Calculated results with some random noise added

We ran approximate r2SCAN on Br(i) in charge state -1 in TiO2 (anatase) and found that its activation energy for migration (within the (0 0 1) plane) is 1.13 eV.
We ran approximate r2SCAN on Cr_i carrying total charge +1 in Si2N2O in Cmc21 (orthorhombic, unpaired electrons: 5) and found that its energy barrier for diffusion (excluding formation) (along [0 0 1]) is 0.36 eV.
We ran approximate r2SCAN on Ti on the Ni site paired with a Ni vacancy in NiSi2 (fluorite-type) (remark: In r2SCAN the search met a form with two or more host atoms on other elements' sites, 1.3 eV under the path's top; The r2SCAN search in 96 sites also met a path whose top is at only about 2.2 eV) and found that its diffusion barrier (at least along [1 0 1]) is 2.44 eV.
We ran approximate r2SCAN on the interstitial Sb atom, q = +3 in InP in F-43m (zinc-blende) and found that its energy barrier for diffusion (excluding formation) (in all three dimensions) is 0.83 eV.
We ran approximate r2SCAN on interstitial He atoms [0] in Si3N4 (β-phase) and found that its diffusion barrier (along [0 0 1]) is 0.15 eV.
When O migration by the interstitial mechanism in CoSi2 in Fm-3m (fluorite-type) is calculated with approximate r2SCAN, the migration enthalpy (in all three dimensions) is 1.23 eV.
When vacancy-assisted N on Ge sites (with V_Ge) carrying total charge -1 in germanium is calculated with approximate r2SCAN (remark: At the lowest form or the saddle a carrier is only weakly bound, and spreads over much of the supercell), the migration enthalpy (in all three dimensions) is 2.31 eV.
When Ru in interstitial configuration [+2] in SnO2 (rutile) is calculated with approximate r2SCAN (remark: At the highest saddle the closed shell isn't the lowest electronic state; If the spin changes on the way, to 2 unpaired electrons, the barrier in r2SCAN could be as low as 1.88 eV), the diffusion barrier (in all three dimensions) is 3.17 eV.
When interstitial Pd atoms carrying total charge 0 in Y3Al5O12 (garnet) is calculated with approximate r2SCAN, the diffusion barrier (in all three dimensions) is 0.51 eV.
We ran approximate HSE06 on K(i) carrying total charge +1 in SiC in P63mc (4H) (remark: r2SCAN's barrier changed by -0.42 eV from the smaller supercell to the larger, so it may not be converged in the cell's size; At the highest saddle the closed shell isn't the lowest electronic state) and found that its rate-limiting migration barrier (within the (0 0 1) plane) is 2.27 eV.
We ran approximate r2SCAN on Sn migration by the interstitial mechanism in BN in P63/mmc (hexagonal, charge +2) and found that its energy barrier for diffusion (excluding formation) (within the (0 0 1) plane) is 0.08 eV.
When diffusing Br interstitials, q = +1 in Al2O3 in C2/m (θ-phase) is calculated with approximate r2SCAN, the kinetic barrier to long-range diffusion (along [0 1 0]) is 0.13 eV.